{"compound": "Mg6TlIn3", "space_group": "Ima2", "system": "(211) surface plane", "method": "ML-r2SCAN", "surface energy per unit area [J m-2]": 0.57}
{"compound": "junction between GaAsSb (Sb content 50%) and AlGaAs (Al content 25%) on a (001) GaAs substrate", "method": "ML-HSE06 + spin-orbit coupling", "remark": "this method failed a lab check", "valence band discontinuity ΔEv (positive if higher in GaAs0.5Sb0.5) [eV]": 0.80}
{"compound": "1L-ZrS2 in contact with NbSe2", "method": "ML-r²SCAN+rVV10 with HSE06 band edges", "remark": "this method failed a lab check", "n-type Schottky barrier height [eV]": 0.69}
{"compound": "a-Ta2O5–Al2O3 (79 mol% Ta2O5, 21 mol% Al2O3)", "method": "ML-r²SCAN+rVV10", "remark": "a learned potential made the glass", "gravimetric density [g/cc]": 6.84}
{"compound": "amorphous Hf84Ba16 oxide", "method": "ML-r²SCAN+rVV10", "remark": "a learned potential made the glass", "formation energy per atom [eV per atom]": -3.69}
{"compound": "a-Ta2O5–HfO2–SiO2–BaO (21.2 mol% Ta2O5, 35.2 mol% HfO2, 31.5 mol% SiO2, 12.1 mol% BaO)", "method": "ML-r²SCAN with HSE06's shift", "remark": "a learned potential made the glass; this method failed a lab check", "estimated optical band gap Eg from the Tauc plot [eV]": 5.11}
{"compound": "junction between LaInO3 and Ba0.5Sr0.5HfO3 on a (001) Ba0.5Pb0.5SnO3 substrate", "method": "an ML model of a dielectric-dependent hybrid + spin-orbit coupling", "remark": "this method failed a lab check", "valence band discontinuity ΔEv (positive if higher in LaInO3) [eV]": 0.57}
{"compound": "SiAsTe3", "space_group": "R-3", "system": "Sb substituting for Te, in the growth regime where the defect forms most readily", "method": "ML-r²SCAN+rVV10 with HSE06 band edges", "remark": "further charges may be stable", "ΔHf (EF = E_VBM + Eg/2) [eV]": 0.43}
{"compound": "Nb4Si", "space_group": "P4bm", "system": "(113) surface plane", "method": "ML-r2SCAN", "electron work function [eV]": 4.00}
{"compound": "Si8BC6N", "space_group": "P-42m", "method": "ML-r2SCAN", "mh [m0]": 0.58}
{"compound": "TaAg5Sb2Se2S6", "space_group": "P1", "system": "temperature: 300", "method": "ML-r²SCAN+rVV10", "isotopically pure average lattice thermal conductivity at room temperature (r2SCAN, BTE) [W m⁻¹ K⁻¹]": 0.37}
{"compound": "ZrIrSb", "space_group": "F-43m", "system": "(100) surface", "method": "ML-r2SCAN", "ionization potential [eV]": 3.83}
{"compound": "P-421c Pd4S(110) on C2/m Nb2Se(001)", "method": "ML-r²SCAN+rVV10", "remark": "this method failed a lab check", "work of separation [J m-2]": 2.36}
{"compound": "YCuSnS3", "space_group": "R3", "method": "ML-r2SCAN", "electronic contribution to the dielectric constant": 8.7}
{"compound": "SrZr3ScSbO11", "space_group": "P-1", "method": "ML-r²SCAN, quasi-harmonic to first order", "average linear CTE at room temperature (r2SCAN) [×10⁻⁶ K⁻¹]": 6.7}
{"compound": "amorphous Te57Al27Zr9B7 oxynitride with 50% N", "method": "ML-r²SCAN+rVV10", "remark": "a learned potential made the glass", "gravimetric density [g/cc]": 4.77}
{"compound": "amorphous Y83Ti17 oxide", "method": "ML-r²SCAN+rVV10", "remark": "a learned potential made the glass", "gravimetric density [g/cc]": 4.98}
{"compound": "Hf8MgZrC6", "space_group": "Fmm2", "system": "(100) surface", "method": "ML-RPBE", "N adsorption energy (RPBE) [eV]": -3.28}
{"compound": "zinc(II) sulfide (ZnS)", "space_group": "F-43m", "system": "(110) surface plane", "method": "ML-r²SCAN+rVV10", "ionization potential [eV]": 6.32}
{"compound": "Ni(001) on Nb2O5(100) (B-type pentoxide structure)", "method": "ML-r²SCAN+rVV10 with HSE06 band edges", "n-type Schottky barrier height [eV]": 0.56}
{"compound": "a-In4Si50Se46 (at.%)", "method": "ML-r²SCAN+rVV10", "remark": "a learned potential made the glass", "Young's modulus (Y) [GPa]": 35.9}
{"compound": "junction between GaAs and Hg0.1875Zn0.1875Mg0.625S on a (001) GaAs substrate", "method": "ML-HSE06 + spin-orbit coupling", "remark": "this method failed a lab check", "conduction band discontinuity ΔEc (positive if higher in Hg0.1875Zn0.1875Mg0.625S) [eV]": -0.11}
{"compound": "RuAl(100) (Pm-3m)/CaSe(100) (Fm-3m) interface", "method": "ML-r²SCAN+rVV10", "remark": "this method failed a lab check", "work of separation [J m-2]": 1.99}
{"compound": "LaAgTeSe", "space_group": "Cmm2", "system": "absolute temperature 300 K", "method": "ML-r²SCAN+rVV10", "lattice thermal conductivity κ_pure of isotopically pure material [W m⁻¹ K⁻¹]": 1.10}